{"formula": "Fm3̄m NaCl(100) deposited on Im3̄m Mo(111), fit 3", "xc": "ML-r2SCAN+rVV10", "shortest distance across [Å]": 2.61}